Predictions of a model fitted to DFT.

| formula | method | remark | result |
|---|---|---|---|
| a-Tb₀.₆Nd₀.₄O₁.₀₉N₀.₂₇ on GaN | ML-r²SCAN with hybrid band edges | a learned potential made the glass; this method failed a lab check; 4f levels left out | conduction band offset (Tb₀.₆Nd₀.₄O₁.₀₉N₀.₂₇ relative to GaN) 0.94 eV |
| a-Tm₀.₆Hf₀.₄O₁.₇ on 4H-SiC | ML-r²SCAN with hybrid band edges | a learned potential made the glass; this method failed a lab check; 4f levels left out | conduction band offset (Tm₀.₆Hf₀.₄O₁.₇ relative to 4H-SiC) 0.43 eV |
| a-Sn₀.₇In₀.₃O₁.₈₅ on GaN | ML-r²SCAN with hybrid band edges | a learned potential made the glass; this method failed a lab check | conduction band offset (Sn₀.₇In₀.₃O₁.₈₅ relative to GaN) -1.28 eV |
| a-Ta₀.₉Be₀.₁O₂.₀₁N₀.₂₂ on 4H-SiC | ML-r²SCAN with hybrid band edges | a learned potential made the glass; this method failed a lab check | conduction band offset (Ta₀.₉Be₀.₁O₂.₀₁N₀.₂₂ relative to 4H-SiC) 0.13 eV |